Q: What does ML-r2SCAN+rVV10 give for C12H8Cl5NO (space group P-1)?
A: The volume is 12.3 Å³ per atom.

Task: estimate the ML-r²SCAN result for GeSe2Ti4 (space group Cmcm).
Answer: cohesive energy of the solid 4.92 eV/atom

Task: estimate the ML-r2SCAN+rVV10 result for CuSiSr2 (space group R3m).
Answer: C33 34 GPa

Task: estimate the ML-r²SCAN result for KS2Tl (space group R-3m).
Answer: highest zone-centre LO frequency 269 1/cm

Q: What does ML-r²SCAN give for BO9Sc3W (space group P6_3)?
A: The Debye temperature from the mean lattice vibrational frequency is 844 K.

Task: estimate the ML-r²SCAN result for Sc4Zn5Zr (space group P4/mmm).
Answer: root-mean-square Fermi velocity 3.45 ×10⁵ m/s

Q: What does ML-r²SCAN give for Ni2Pt2ScTiY4 (space group Cmcm)?
A: The bulk modulus of elasticity is 92 GPa.

Q: What does ML-r²SCAN give for the point defect V_O^0 in GaO6Tm3 (space group R-3) (O-rich growth conditions)?
A: The E_f (unrelaxed) is 6.6 eV.